Estimated by a model fitted to DFT

* Fm-3m Rb2O(111) on C2/c Y2SiO5(11-1): ML-r2SCAN+rVV10 ideal work of separation (W_sep) 1.36 J m⁻²
* Zr2Se(100)/Ac2O3(01-11): ML-r2SCAN+rVV10 (remark: this method failed a lab check: work of separation) ideal work of separation (W_sep) 0.99 J m⁻²
* KZnF3(100)/Cu3TaSe4(100): ML-r2SCAN+rVV10 ideal work of separation (W_sep) 0.63 J m⁻²
* CoB(001)/K(110): ML-r2SCAN+rVV10 ideal work of separation (W_sep) 1.37 J m⁻²
* Cu(100)/RbErO2(10-14): ML-r2SCAN+rVV10 (remark: this method failed a lab check: work of separation) ideal work of separation (W_sep) 0.91 J m⁻²
* NbP(001)/MgCN2(01-12): ML-r2SCAN+rVV10 (remark: this method failed a lab check: work of separation) ideal work of separation (W_sep) 1.7 J m⁻²
* MoSe2(0001)/MgCO3(10-14): ML-r2SCAN+rVV10 ideal work of separation (W_sep) 0.29 J m⁻²
* TiRe(100)/SrHBr(001): ML-r2SCAN+rVV10 (remark: this method failed a lab check: work of separation) ideal work of separation (W_sep) 0.6 J m⁻²
* MgB4(001)/CaAl4O7(100): ML-r2SCAN+rVV10 ideal work of separation (W_sep) 1.31 J m⁻²
* Re(0001)/RbAlF4(100): ML-r2SCAN+rVV10 (remark: this method failed a lab check: work of separation) ideal work of separation (W_sep) 0.44 J m⁻²
* CuAu(110)/TiSi2(001) (Cmcm): ML-r2SCAN+rVV10 ideal work of separation (W_sep) 2.63 J m⁻²
* LuPd(100)/La2SiO5(10-1): ML-r2SCAN+rVV10 (remark: this method failed a lab check: work of separation) ideal work of separation (W_sep) 1.28 J m⁻²
* Co2FeSi(100)/HoHg(100): ML-r2SCAN+rVV10 ideal work of separation (W_sep) 3.6 J m⁻²
* Si-terminated Mo3Si(110) (A15 type) covered by Pt(001): ML-r2SCAN+rVV10 (remark: this method has passed no lab check, and failed one on pairs that react) separation work 4.73 J m⁻²
* FeRh(110)/AgAlS2(110): ML-r2SCAN+rVV10 (remark: this method failed a lab check: work of separation) ideal work of separation (W_sep) 1.56 J m⁻²
* Cr5B3(001)/SiS2(010): ML-r2SCAN+rVV10 (remark: this method failed a lab check: work of separation) ideal work of separation (W_sep) 3.14 J m⁻²